Surrogate-model predictions

## diamond-cubic Ge (Fd-3m), vacancy of Ge next to interstitial Cr
surrogate HSE results
binding energy of the complex (isolated defects minus complex) for Vac_Ge (q = -3) + Cr_i (q = +1) ⇌ (Vac_Ge–Cr_i) (q = -2): 2.58 eV

## CdTe (F-43m), W migration by the interstitial mechanism, zinc-blende, charge +4
ML-predicted HSE results
migration barrier: 1.4 eV

## silicon (Si), defect pair of vanadium at an interstitial site and a Bi substitutional
ML-predicted HSE results
remark: shallow levels aren't counted
(0/+) charge transition level above the VBM: 0.81 eV

## hexagonal silicon carbide (SiC) (P63mc), vacancy-mediated S diffusion on the Si sublattice, 4H, charge state 0
ML-r²SCAN results
migration barrier: 5.16 eV

## zinc-blende GaSb (F-43m), Ge on Ga's site next to Sn on Ga's site
ML-HSE results
binding energy of the complex (isolated defects minus complex) for p-type limit, EF = Ev: -0.22 eV

## wurtzite ZnO (P63mc), O on Zn's site next to interstitial Be
ML-HSE results
binding energy of the complex (isolated defects minus complex) for O_Zn (q = -1) + Be_i (q = +2) ⇌ (O_Zn–Be_i) (q = +1): 3.23 eV

## monoclinic IGZO (InGaZnO4) (P2/m), defect pair of Ca substituting for Ga and Ag substituting for In, long-range-ordered alloy
ML-HSE results
binding energy of the complex (isolated defects minus complex) for neutral pair from neutral constituents: 0.55 eV

## gallium arsenide (GaAs), defect pair of W substituting for Ga and Te substituting for As
ML-HSE results
remark: shallow levels aren't counted
donor ionization energy (0/+): 0.46 eV

## aluminum nitride (AlN), defect pair of Re substituting for Al and Cl substituting for N
estimated HSE results
remark: shallow levels aren't counted
(3+/4+) charge transition level above the VBM: 1.25 eV

## rutile SnO2 (P42/mnm), Br on O's site next to a vacancy of Sn
ML-HSE results
remark: shallow levels aren't counted
(3−/−) charge transition level above the VBM: 2.52 eV

## CoSi2 (Fm-3m), W migration by the vacancy mechanism, fluorite-type, on Si's site, paired with a vacancy of Si
estimated r²SCAN results
migration barrier: 2.25 eV

## c-boron nitride, defect pair of Sr substituting for B and antisite N on the B sublattice
surrogate HSE results
binding energy of the complex (isolated defects minus complex) for N_B (q = +1) + Sr_B (q = -1) ⇌ (N_B–Sr_B) (q = 0): 2.12 eV

## ferroelectric orthorhombic hafnium oxide, defect pair of Mo substituting for Hf and Lu substituting for Hf
ML-predicted HSE results
binding energy of the complex (isolated defects minus complex) for neutral pair from neutral constituents: 2.88 eV

## gallium nitride (GaN), defect pair of C at an interstitial site and Al substituting for Ga
ML-predicted HSE results
binding energy of the complex (isolated defects minus complex) for Al_Ga (q = 0) + C_i (q = +1) ⇌ (Al_Ga–C_i) (q = +1): 0.12 eV

## hexagonal La2O3 (P-3m1), Ca on La's site next to Y on La's site
ML-predicted HSE results
remark: shallow levels aren't counted
acceptor ionization energy (−/0): 0.72 eV

## C (Fd-3m), Mg on C's site next to Na on C's site
ML-estimated HSE results
binding energy of the complex (isolated defects minus complex) for p-type limit, EF = Ev: 6.62 eV

## beta-silicon nitride, defect pair of C at an interstitial site and C substituting for Si
ML-predicted HSE results
binding energy of the complex (isolated defects minus complex) for C_Si (q = 0) + C_i (q = -1) ⇌ (C_Si–C_i) (q = -1): 2.98 eV

## ZrO2 (P42/nmc), Pd migration by the interstitial mechanism, tetragonal, charge 0
estimated r²SCAN results
migration barrier: 1.35 eV

## GaP (F-43m), Mo migration by the interstitial mechanism, zinc-blende, charge +4
estimated HSE results
migration barrier: 1.97 eV

## tungstenite (tungsten disulfide) (P63/mmc), defect pair of N at an interstitial site and Ca substituting for W
ML-estimated HSE results
remark: shallow levels aren't counted
(−/0) charge transition level below the CBM: 1.16 eV

## orthorhombic titanium disilicide (TiSi2) (Fddd), vacancy-mediated O diffusion on the Si sublattice, C54
ML-r²SCAN results
migration barrier: 1.05 eV

## wurtzite beryllium oxide, defect pair of Li at an interstitial site and Cl substituting for O
ML-predicted HSE results
remark: shallow levels aren't counted
(2−/0) charge transition level below the CBM: 0.63 eV

## bixbyite indium oxide, defect pair of N at an interstitial site and Cl at an interstitial site
ML-estimated HSE results
remark: shallow levels aren't counted
(2+/3+) charge transition level above the VBM: 0.73 eV

## rhombohedral alumina (Al2O3) (R-3c), Pt hopping between interstitial positions, corundum, charge state +1
ML-estimated r²SCAN results
migration barrier: 1.76 eV

## hexagonal tungsten diselenide (WSe2) (P63/mmc), Ru hopping between interstitial positions, bulk 2H, charge state +1
surrogate r²SCAN results
migration barrier: 1.26 eV

## beta-gallium oxide, defect pair of Sb substituting for Ga and Mn substituting for Ga
estimated HSE results
binding energy of the complex (isolated defects minus complex) for Mn_Ga (q = 0) + Sb_Ga (q = +2) ⇌ (Mn_Ga–Sb_Ga) (q = +2): 0.13 eV

## 2H-molybdenum disulfide, defect pair of Ge substituting for Mo and Be substituting for Mo
ML-HSE results
remark: shallow levels aren't counted
(2−/−) charge transition level below the CBM: 0.98 eV

## low quartz (silica), defect pair of Sr substituting for Si and F substituting for O
ML-HSE results
remark: shallow levels aren't counted
(0/+) charge transition level above the VBM: 1.46 eV

## rhombohedral lanthanum aluminate (LaAlO3) (R-3c), In hopping between interstitial positions, rhombohedral, charge state +3
ML-HSE results
migration barrier: 1.33 eV

## magnesium oxide (MgO), defect pair of Sc substituting for Mg and Be substituting for Mg
estimated HSE results
remark: shallow levels aren't counted
acceptor ionization energy (−/0): 6.23 eV

## rutile titanium dioxide, defect pair of Sr substituting for Ti and Al substituting for Ti
surrogate HSE results
binding energy of the complex (isolated defects minus complex) for Al_Ti (q = 0) + Sr_Ti (q = 0) ⇌ (Al_Ti–Sr_Ti) (q = 0): 0.77 eV

## cubic calcium fluoride (CaF2) (Fm-3m), defect pair of C at an interstitial site and Sb substituting for Ca
ML-HSE results
remark: shallow levels aren't counted
(3−/2−) charge transition level above the VBM: 8.92 eV